Estimates from a network trained on simulations for possibly hypothetical materials (not simulated directly):

crystal	symmetry	functional	result
MgZn2Si3As6	I-42d	ML-DFT (r2SCAN)	clamped-ion permittivity ε_∞ computed with the r2SCAN functional 10.3
triclinic Ag3Ga4Sc3Sb6As2	P-1, No. 2	ML-DFT (r2SCAN)	high-frequency dielectric constant ε_∞ 21.2